Estimates for ideal, clean interfaces

When TiSi<sub>2</sub> (001) (Fddd) deposited on ThCl<sub>4</sub> (101) (I4<sub>1</sub>/amd) is calculated with ML-r2SCAN+rVV10 (remark: this method failed a lab check: work of separation), the work of interfacial separation is 0.57 J/m^2.
When MgAl<sub>2</sub>O<sub>4</sub> (110) (Fd-3m) deposited on Si<sub>3</sub>N<sub>4</sub> (10-10) (P31c) is calculated with ML-r2SCAN+rVV10, the work of interfacial separation is 3.31 J/m^2.
When Fddd Ag2SO4(011) on Pnma CaSnO3(100) is calculated with ML-r2SCAN+rVV10, the work of interfacial separation is 1.16 J/m^2.
We ran ML-r2SCAN+rVV10 on Se (10-10) (P3<sub>1</sub>21) deposited on AgAlTe<sub>2</sub> (101) (I-42d) and found that its work of interfacial separation is 0.21 J/m^2.
We ran ML-r2SCAN+rVV10 on NbPd<sub>3</sub> (101) (I4/mmm) deposited on TaSb<sub>2</sub> (10-1) (C2/m) and found that its work of interfacial separation is 2.73 J/m^2.
When MoTe<sub>2</sub> (001) (P2<sub>1</sub>/m) deposited on V<sub>3</sub>S (110) (I-42m) is calculated with ML-r2SCAN+rVV10, the work of interfacial separation is 1.38 J/m^2.
We ran ML-r2SCAN+rVV10 on K<sub>2</sub>O (111) (Fm-3m) deposited on AlSb (111)B (F-43m) and found that its work of interfacial separation is 1.31 J/m^2.
When ScAlN<sub>2</sub> (110) (Pmc2<sub>1</sub>) [wurtzite (10-10)] deposited on CsPbF<sub>3</sub> (110) (Pm-3m) is calculated with ML-r2SCAN+rVV10, the work of interfacial separation is 1.12 J/m^2.
We ran ML-r2SCAN+rVV10 on CuAlO<sub>2</sub> (01-12) (R-3m) deposited on CsPbCl<sub>3</sub> (100) (Pm-3m) and found that its work of interfacial separation is 0.64 J/m^2.
When YMg (110) (Pm-3m) deposited on Cu<sub>3</sub>Au (110) (Pm-3m) is calculated with ML-r2SCAN+rVV10, the work of interfacial separation is 3.24 J/m^2.
When Cu3Au(111) on Al-ended Ti2AlC(0001) (211 MAX structure) is calculated with ML-r2SCAN+rVV10 (remark: this method has passed no lab check, and failed one on pairs that react), the work of separation (WoS) is 3.07 J/m^2.
We ran ML-r2SCAN+rVV10 on PtGe (011) (Pnma) deposited on PaN (111) (Fm-3m) and found that its work of interfacial separation is 3.69 J/m^2.
When P4/mbm Ta3B2(111) on P63/mmc Os(10-10) is calculated with ML-r2SCAN+rVV10, the work of interfacial separation is 6.6 J/m^2.
We ran ML-r2SCAN+rVV10 on Ac (100) (Fm-3m) deposited on ScNi<sub>2</sub> (110) (Fd-3m) and found that its work of interfacial separation is 2.78 J/m^2.
When KLaTe<sub>2</sub> (01-12) (R-3m) deposited on Mg<sub>2</sub>SiO<sub>4</sub> (100) (Pnma) is calculated with ML-r2SCAN+rVV10, the work of interfacial separation is 0.4 J/m^2.
We ran ML-r2SCAN+rVV10 on LaSn<sub>3</sub> (110) (Pm-3m) deposited on ZrSe<sub>2</sub> (0001) (P-3m1) (remark: this method failed a lab check: work of separation) and found that its work of interfacial separation is 0.9 J/m^2.